Machine-learning estimates, not calculations

Calculations on Pm-3n V3Sn(100) on Pm-3n Mo3Ga(100) with ML-estimated r²SCAN+rVV10 yield a work per unit area to separate the interface into two free surfaces of 5.31 J/m².
With ML-estimated r²SCAN+rVV10, we obtain for C2/m Ni3Sn4(20-1) on P63/mmc MnTe(0001) (remark: this method failed a lab check: work of separation) a work per unit area to separate the interface into two free surfaces of 1.26 J/m².